Machine-learned estimates follow: all values approximate what the named method would give, and none is a calculation or measurement. Some random noise has been added.

If ML-predicted HSE06 is used for a defect pair of a Sc-for-Ge substitution and a Si-for-O substitution in tetragonal germania, the resulting binding energy Eb for neutral pair from neutral constituents (energy released on pairing) is about 0.93 eV.
Estimated defect-pair binding energy for the first-neighbour pair formed by a single Cr adatom and one Ti atom adsorbed on the sheet in MoS₂ monolayer (remark: all defects neutral) (ML-predicted HSE06): about 1.60 eV.
ML-predicted HSE06 Eb (positive means attraction) for neutral pair from neutral constituents for an indium monovacancy complexed with chlorine replacing oxygen in cubic indium(III) oxide: 3.3 eV.
ML-predicted HSE06 puts the binding energy (neutral pair relative to its separate neutral parts, positive if bound) for one C atom in place of a host Se atom immediately neighbouring one Ag atom adsorbed on the sheet in WSe₂ monolayer at 2.11 eV.
Next is a Zn–F defect pair (Zn(Sn)–F(i)) in rutile tin(IV) oxide (No. 136), where ML-predicted HSE06 puts the complex binding energy (neutral defects, positive means attraction) at 1.8 eV.
The ML-predicted HSE06 prediction for the binding energy (positive if they attract) (between neutral defects) of Te on Sb's site next to interstitial Pd in zinc-blende GaSb (F-43m) is -0.01 eV.
The complex binding energy (neutral pair from neutral constituents, energy released on pairing) obtained with ML-predicted HSE06 for the O-Cd pair (O(Sb)–Cd(Ga)) in zinc-blende GaSb is 1.4 eV.
ML-predicted HSE06 | the (Al(i) + Au(i)) complex in θ-Al2O3 (C2/m) | association energy for neutral pair from neutral constituents (energy cost of separating the pair) | 2.01 eV
This section concerns the nearest-neighbour configuration of Bi occupying one Mo site and a single N atom replacing Se in MoSe₂ monolayer (remark: all defects neutral), whose binding energy in ML-predicted HSE06 is 1.0 eV.
Using ML-predicted HSE06, we find that the pair binding energy (neutral defects, > 0 is attractive) for a C–Au defect pair (C_i–Au_i) in hexagonal La2O3 is 2.3 eV.
In the case of interstitial Cr next to interstitial Fe in Cu2O (Pn-3m), the association energy (positive means attraction) for neutral pair from neutral constituents from ML-predicted HSE06 is 3.4 eV.
ML-predicted HSE06 | a N–Sn defect pair (N$_\text{O}$–Sn$_\text{In}$) in InGaZnO$_{4}$ (indium gallium zinc oxide) (P2/m, #10, ordered alloy phase) | binding energy (positive if they attract) (between neutral defects) | 2.2 eV
For C_W–Li_i in 2H-tungsten diselenide (P63/mmc, no. 194), the binding energy of the complex for neutral pair from neutral constituents (energy released on pairing) expected from ML-predicted HSE06 is 1.9 eV.
Method: ML-predicted HSE06; property: complex binding energy for neutral defects (isolated defects minus complex); structure: the complex formed by a Ta-for-Si substitution and a Sb-for-C substitution (TaSi–SbC) in 3C-SiC; value: 0.2 eV.
